Crystal	Symmetry	System	Method	Remark	Result
LaYPt4In2	P-6m2	(20-23) surface	ML-r2SCAN meta-GGA	-	surface energy 1.21 J/m²
Mo2N(001)/MnTe(10-12)	-	-	ML-r2SCAN+rVV10 with HSE06 band edges	this method failed a lab check	electron barrier 0.59 eV
AgZn2ScTe4	I-42m	silver vacancy (V_{Ag})	ML-DD-RSH-CAM	further charges may be stable	transition level above valence band (0/-1) 0.08 eV
V2Ni3Pd	Pmm2	-	ML-r2SCAN meta-GGA	-	shear modulus 78 GPa
Ba4AlAs4	P4_2/nmc	-	ML-r2SCAN+rVV10	-	bulk modulus 39.4 GPa
TiOs on Ge(001)	-	-	ML-r2SCAN with HSE06 band edges	this method failed a lab check	electron barrier 0.45 eV
In3Cu on an a-Al2O3 substrate, with 7 O/nm² at the interface	-	-	ML-r2SCAN meta-GGA	a learned potential made the glass	unrelaxed work of separation 2.46 J/m²
Y2TaOs3	P63/mmc	neutral Y vacancy, Y-rich	ML-r2SCAN meta-GGA	-	formation energy 3.82 eV
Fm-3m Ni(100) on R-3m LiRhO2(10-14)	-	-	ML-r2SCAN+rVV10	this method failed a lab check	work of separation 2.73 J/m²
K2Zn(H2P2O7)2·2H2O	P-1	barium on the potassium site (Ba_{K}), in the growth regime where the defect forms most readily	ML-r2SCAN with HSE06 band edges	further charges may be stable	formation energy with Fermi level in mid gap 1.07 eV
RaV2MoO7	P6_3/m	-	ML-r2SCAN+U	-	electron effective mass 7.9 electron masses
Ca3Co2In9	Immm	-	ML-r2SCAN meta-GGA	-	formation energy -0.29 eV per atom
Ta	Im-3m	dilute limit of Mn doping	ML-r2SCAN meta-GGA	-	heat of solution from its element 0.27 eV
bilayer Ta4Co2PdS12	-	-	ML-r2SCAN+rVV10	this method failed a lab check	work of separation 0.337 J/m²
SrMgCuO3	C2/m	-	ML-r2SCAN and HSE06	-	electronic permittivity 4.05
KCrP2SeS6	C2	-	ML-r2SCAN+rVV10	without LO-TO splitting	highest zone-center phonon 605 cm⁻¹
amorphous Si50Co28Ta22 oxide	-	-	ML-r2SCAN meta-GGA	a learned potential made the glass	static dielectric constant 7.5
Ni5Si4	I4/mmm	(301) surface	ML-r2SCAN meta-GGA	-	work function 4.93 eV
CaAg2SiTe4	I-42m	-	ML-r2SCAN+rVV10	-	bulk modulus 39.2 GPa
HfZrNbAl	Amm2	-	ML-r2SCAN, quasi-harmonic to first order	-	mean linear thermal expansion at 300 K by r2SCAN 7.7 10⁻⁶/K
Ti2Fe2SiGeRu2	Fm-3m	-	ML-r2SCAN+rVV10	-	formation energy -0.58 eV per atom
WMoS4	P-3m1	antimony on the tungsten site (Sb_{W})	ML-r2SCAN+rVV10 with HSE06 band edges	further charges may be stable	transition level above valence band (0/-1) 0.52 eV
(001)-oriented Ir5B2 surface	C2/c	-	ML-r2SCAN meta-GGA	-	work function 5.31 eV
ZrCr2 on Si(110)	-	-	ML-r2SCAN with HSE06 band edges	this method failed a lab check	electron barrier 0.37 eV